Surrogate-model predictions

Compound & Functional & Remark & Work of separation [J m-2] \\
\hline
Fm-3m TiN(100) on I-42d AgGaTe2(110) & ML-estimated r²SCAN+rVV10 & this method failed a lab check: work of separation & 0.71 \\
P4_132 Mo3Al2C(100) covered by Cmcm TiSi2(010) & ML-estimated r²SCAN+rVV10 & - & 4.28 \\
P63/mmc Ti2AlN(0001) on Fm-3m PtIn2(110) & ML-estimated r²SCAN+rVV10 & - & 3.47 \\
I4/mmm In(001) covered by P4/mmm TiAlN2(110) [rock salt (100)] & ML-estimated r²SCAN+rVV10 & - & 0.85 \\